Properties predicted by machine learning for possibly hypothetical materials:

Crystal; Symmetry; Case; Theory; Remark; Result
CaBa2SeO6; No. 225; -; ML-DFT-r2SCAN; -; mean electron mass 0.56 electron masses
V2YNaO6; No. 26; -; ML-DFT-r2SCAN; -; plasma frequency 1.55 eV
ZrW2Ge2 (3 1 0) surface; No. 127; -; ML-DFT-r2SCAN; -; surface energy 1.58 J/m²
sodium(110) in contact with lanthanum indate (100); -; -; ML-r²SCAN+rVV10 with HSE06 band edges; -; electron barrier 0.81 eV
PdSc2Si3 (40-41) surface; No. 191; -; ML-DFT-r2SCAN; -; surface energy 1.38 J/m²
Ge2S5; No. 2; -; ML-r²SCAN+rVV10; -; estimated band gap 2.21 eV
glassy B34H59Se7 (density 2.527 g/cm³); -; -; ML-DFT-r2SCAN; a learned potential made the glass; static dielectric constant 9.3
amorphous Co47La36Si9Hf8 oxynitride with 39% N; -; -; ML-r²SCAN+rVV10; a learned potential made the glass; density 6.18 g/cm³
hexagonal Zr2InN(0001) contact to rhombohedral barium hexafluorostannate (01-12); -; -; ML-r²SCAN+rVV10 with HSE06 band edges; this method failed a lab check; electron barrier 0.78 eV
ordered KHf1.5Zr0.5ZnF11; No. 2; -; ML-DFT-HSE06; -; electronic permittivity 2.09
Na3CuF6; Ia-3; -; ML-r²SCAN+U; -; mean electron mass 18.8 electron masses
Sn2Ni2TaY; No. 31; -; ML-DFT-r2SCAN; -; estimated band gap 0.46 eV
Ag(001) on Ga2O3(100) (β-gallia structure); -; -; ML-r²SCAN+rVV10; this method failed a lab check; work of separation 0.70 J/m²
Ba3Cu14Si3Ni3Sn6Ge6; No. 107; -; ML-DFT-r2SCAN; -; plasma frequency 4.07 eV
LaSnAl2F8; I-4; at 300 K; ML-DFT-r2SCAN; -; isotopically pure lattice thermal conductivity 0.98 W/(m K)
TmHgKTe3; No. 63; -; ML-DFT-HSE06; 4f levels left out; estimated band gap 1.58 eV